Surrogate-model predictions

{"formula": "4H-SiC", "sg": "P63mc, hexagonal", "case": "Cl–N defect pair (Cl_C–N_i)", "xc": "ML-predicted HSE", "remark": "shallow levels aren't counted", "transition level ε(+1/0) measured from the VBM [eV]": 2.46}
{"formula": "monoclinic HfO2", "sg": "P21/c", "case": "Mn on Hf's site next to a vacancy of O", "xc": "ML-estimated HSE", "complex binding energy (Mn_Hf^{+1} + V_O^{+2} -> (Mn_Hf–V_O)^{+3}, isolated defects minus complex) [eV]": -0.03}